Estimated by a model fitted to DFT

Crystal	Space group	System	Functional	Remark	Result
SiC	P63mc	N migration by the vacancy mechanism, 4H, on C's site, paired with a vacancy of C, charge +3	estimated r2SCAN	-	migration barrier 4.55 eV
ferroelectric orthorhombic hafnia	-	complex formed by a tantalum-on-hafnium substitution and a tin-on-hafnium substitution (Ta_Hf–Sn_Hf)	surrogate HSE06	shallow levels aren't counted	transition level below conduction band (+1/-1) 1.61 eV
monoclinic ZrO2	P21/c	Si on Zr's site next to interstitial Cr	ML-estimated HSE06	-	binding energy (positive if they attract) (Si_Zr(0) + Cr_i(0) → Si_Zr–Cr_i(0)) 1.15 eV
GaN (gallium nitride)	-	complex formed by interstitial iron and a carbon-on-gallium substitution (Fe_i–C_Ga)	surrogate HSE06	shallow levels aren't counted	transition level above valence band (+1/0) 3.12 eV
HfZrO4 (HZO)	Pc, No. 7	complex formed by a beryllium-on-hafnium substitution and a silver-on-zirconium substitution (Be_Hf–Ag_Zr), alloy in an ordered configuration	ML-estimated HSE06	-	binding energy (positive if they attract) (Ag_Zr(-1) + Be_Hf(-1) → Ag_Zr–Be_Hf(-2)) 1.14 eV
Si (silicon)	-	complex formed by interstitial vanadium and a substitutional germanium dopant	ML-predicted HSE06	-	binding energy (positive if they attract) (Ge_Si(0) + vanadium_i(+1) → Ge_Si–vanadium_i(+1)) 0.06 eV
beta-gallium(III) oxide	-	complex formed by a molybdenum-on-gallium substitution and a magnesium-on-gallium substitution (Mo_Ga–Mg_Ga)	estimated HSE06	-	binding energy (positive if they attract) (Mg_Ga(-1) + Mo_Ga(+2) → Mg_Ga–Mo_Ga(+1)) 0.87 eV